Estimates from a network trained on simulations for materials that may not exist (not first-principles results)

amorphous Ge74Fe16Bi6Ti4 oxide
functional: ML-r2SCAN+rVV10
remark: a learned potential made the glass
Young's modulus: 46.5 GPa

Co70Si18Zr12 glass
functional: ML-DFT (r2SCAN)
remark: a learned potential made the glass; the modulus is about 15% above a fully relaxed glass's
Young's modulus: 159 GPa

amorphous In2O3/PbO-doped SnO2 (5.3 mol% In2O3 and 4.2 mol% PbO)
functional: ML-r2SCAN+rVV10
remark: a learned potential made the glass
Young's modulus: 120 GPa

amorphous Ta2O5-ZrO2-B2O3 (43.5 mol% Ta2O5 and 9.2 mol% B2O3, balance ZrO2)
functional: ML-r2SCAN+rVV10
remark: a learned potential made the glass
Young's modulus: 97 GPa

amorphous Ge61Se31Si8
functional: ML-r2SCAN+rVV10
remark: a learned potential made the glass
Young's modulus: 54 GPa

amorphous Si0.4Al0.36La0.24OxNy (N/(N+O) = 0.19)
functional: ML-r2SCAN+rVV10
remark: a learned potential made the glass
Young's modulus: 105 GPa

amorphous Zr0.75Hf0.25OxNy (N/(N+O) = 0.29)
functional: ML-r2SCAN+rVV10
remark: a learned potential made the glass
Young's modulus: 151 GPa

Ca58Ti27B10Mg5 glass
functional: ML-DFT (r2SCAN)
remark: a learned potential made the glass; the modulus is about 15% above a fully relaxed glass's
Young's modulus: 24.2 GPa

amorphous Te78As15Ge7
functional: ML-r2SCAN+rVV10
remark: a learned potential made the glass
Young's modulus: 19.0 GPa

amorphous Pb50Ta42B8 oxide
functional: ML-r2SCAN+rVV10
remark: a learned potential made the glass
Young's modulus: 44.6 GPa

amorphous B64Mg27Ge9 oxide
functional: ML-r2SCAN+rVV10
remark: a learned potential made the glass
Young's modulus: 60 GPa

amorphous Ge19Te48Se33
functional: ML-r2SCAN+rVV10
remark: a learned potential made the glass
Young's modulus: 16.9 GPa